Surrogate-model predictions

Formula  Symmetry  System  Theory  Remark  Result
monoclinic HfO2  P21/c  Nb on Hf's site next to interstitial Cr  ML-HSE06  shallow levels aren't counted  trap depth E$_c$ − E$_t$ (1+/2+) 2.48 eV
hexagonal GeO$_2$  -  Ni$_\text{Ge}$–Al$_\text{Ge}$ complex  estimated HSE06  shallow levels aren't counted  trap depth E$_c$ − E$_t$ (3−/2−) 1.3 eV
2H-WS$_2$  P6$_3$/mmc  Ni$_\text{i}$–Co$_\text{i}$ complex  surrogate HSE06  shallow levels aren't counted  trap depth E$_c$ − E$_t$ (0/1+) 0.31 eV
monoclinic ZrO2  P21/c  Mg on Zr's site next to Nb on Zr's site  ML-estimated HSE06  shallow levels aren't counted  trap depth E$_c$ − E$_t$ (2−/1−) 0.97 eV
β-Ga2O3  C2/m  As on Ga's site next to interstitial O  ML-predicted HSE06  shallow levels aren't counted  trap depth E$_c$ − E$_t$ (0/2+) 2.11 eV
ordered Hf$_{0.5}$Zr$_{0.5}$O$_2$  Pc  Zn$_\text{Hf}$–Sc$_\text{Zr}$ complex, an ordered alloy  surrogate HSE06  shallow levels aren't counted  trap depth E$_c$ − E$_t$ (0/1+) 5 eV
zinc blende Si$_{0.5}$Ge$_{0.5}$  -  Sr$_\text{Si}$–Sn$_\text{Ge}$ complex, an ordered alloy  estimated HSE06  shallow levels aren't counted  trap depth E$_c$ − E$_t$ (2−/1−) 0.22 eV
wurtzite GaN  -  Li$_\text{i}$–Cl$_\text{N}$ complex  ML-estimated HSE06  shallow levels aren't counted  trap depth E$_c$ − E$_t$ (1+/3+) 0.69 eV
4H-SiC  P6$_3$mc  H$_\text{i}$–Fe$_\text{i}$ complex  ML-estimated HSE06  shallow levels aren't counted  trap depth E$_c$ − E$_t$ (1−/0) 0.17 eV
zinc-blende InP  F-43m  Ga on P's site next to interstitial In  ML-estimated HSE06  shallow levels aren't counted  trap depth E$_c$ − E$_t$ (1+/2+) 1.13 eV
h-BN  P63/mmc  La on B's site next to interstitial Cl  ML-HSE06  shallow levels aren't counted  trap depth E$_c$ − E$_t$ (1−/0) 2.13 eV
alpha-Al$_2$O$_3$  R-3c  P$_\text{Al}$–Hf$_\text{Al}$ complex  surrogate HSE06  shallow levels aren't counted  trap depth E$_c$ − E$_t$ (5−/3−) 0.33 eV
Si$_2$N$_2$O  Cmc2$_1$  H$_\text{i}$–V$_\text{N}$ complex  ML-predicted HSE06  shallow levels aren't counted  trap depth E$_c$ − E$_t$ (0/2+) 4.89 eV
cubic Y$_2$O$_3$  -  Ga$_\text{Y}$–Cu$_\text{Y}$ complex  ML-estimated HSE06  shallow levels aren't counted  trap depth E$_c$ − E$_t$ (0/1+) 4.82 eV
rutile SnO2  P42/mnm  Ti on Sn's site next to a vacancy of Sn  surrogate HSE06  shallow levels aren't counted  trap depth E$_c$ − E$_t$ (3−/1−) 0.56 eV
zinc-blende ZnS  F-43m  C on S's site next to C on S's site  ML-predicted HSE06  shallow levels aren't counted  trap depth E$_c$ − E$_t$ (0/1+) 2.77 eV